Within ML-DFT-r2SCAN, Al2Re3Si4Ti (Cm, no. 8) is found to have a R at λ = 450 nm of 46.6 %.
Ga2In6Mg3Pt24Ta3 (Pc, no. 7) was studied in ML-DFT-r2SCAN, where its R at λ = 450 nm equals 55.7 %.
Pu5Ru3 (I4/mcm, no. 140) was studied in ML-DFT-r2SCAN, where its R at λ = 450 nm equals 57.7 %.
Within ML-DFT-r2SCAN, Ni5Rh2Y (P3m1, no. 156) is found to have a R at λ = 450 nm of 61.2 %.